The numbers that follow are not calculations or measurements: all are machine-learned estimates of what the specified method would give. Some random noise has been added.

In estimated r²SCAN, the relaxed interfacial work of separation associated with the Li(110)/N-terminated Ta<sub>2</sub>N(-12-11) interface after the addition of a sheet density of 1.2e15 Si atoms per cm² (remark: not checked against measurements) is about 2.1 J/m2.
The table lists the estimated r²SCAN dopant segregation energy (positive if the dopant prefers the semiconductor interior to every interface site) for an interstitial Ag atom at the RhSb/Si(100) interface (remark: an idealized interface) as about -2.17 eV.
The short answer is that the estimated HSE06 total binding energy (fully separated minus clustered, neutral charge states throughout) for a single C2B2V defect in germanium is about 0.9 eV.
Going by estimated r²SCAN, the segregation energy (dopant energy at the best interface site minus that inside the semiconductor) for an extra Fe atom between lattice sites sitting between the Pd<sub>3</sub>B film and the Si(100) surface (remark: an idealized interface) should be -2.1 eV.
With estimated HSE06, the trapping energy (energy released when the neutral cluster binds one more neutral interstitial) for a monovacancy with one N substituted in its first shell in diamond-cubic Ge (Fd-3m) with one H atom in an interstitial position attached is 2.7 eV.
Note that the estimated HSE06 binding energy (positive if they attract) (between neutral defects) for the P–Br complex (P_Ge–Br_Ge) in zinc-blende SiGe (an ordered alloy) is 0.3 eV.
The capture energy (drop in energy on adding one neutral interstitial to the neutral cluster) obtained with estimated HSE06 for diamond cubic Si (Fd-3m) containing Zr at an interstitial site attached to a single InV defect is 3.02 eV.
For a system consisting of the Sr_La-F_O associate in hexagonal lanthanum sesquioxide (P-3m1), the estimated HSE06 association energy (neutral pair from neutral constituents, positive = bound) is about 4.3 eV.
Entry for As substituting for Si in the interfacial region of Cr<sub>3</sub>Ga/Si(110) (remark: an idealized interface): estimated r²SCAN bulk-to-interface transfer energy (dopant energy at the best interface site minus that in the semiconductor) = -1.10 eV.
The estimated HSE06 result for the binding energy (positive if they attract) (between neutral defects) of ruthenium substituting for lanthanum paired with titanium substituting for lanthanum in rhombohedral lanthanum aluminium oxide (#167) is 1.2 eV.
Note on the Ru_i defect at the junction of TiNiGa and Ge(110) (remark: an idealized interface): interface segregation energy (lowest-energy interface site minus semiconductor bulk site) with estimated r²SCAN is about -3.17 eV.
The estimated HSE06 result for the pairing energy (energy released on pairing) for neutral pair from neutral constituents of a Ca atom occupying a Si lattice site paired with a Si vacancy defect in alpha-quartz silicon(IV) oxide (P3₂21) is about 3.0 eV.
Estimated r²SCAN | the interface between Pd(111) and Zr-terminated ZrB<sub>2</sub>(0001) containing B at 0.67 monolayer coverage (remark: not checked against measurements) | interfacial work of separation (both surfaces relaxed, impurity retained by the one that binds it more strongly) | 4.4 J/m2
Note that the estimated r2SCAN+rVV10 relaxed separation work for the Rh(001)/AlF<sub>3</sub>(10-10) boundary decorated with 1.3e15 atoms/cm² of Cl (remark: this method failed a lab check: a work of adhesion's change between two substrates) is about 0.4 J/m2.
Estimated HSE06 | diamond cubic elemental silicon (Fd-3m, cubic) containing a single C interstitial attached to a complex of one vacancy and three Te on adjoining lattice sites | interstitial trapping energy (energy before capture minus energy after, neutral charge states throughout) | 0.7 eV
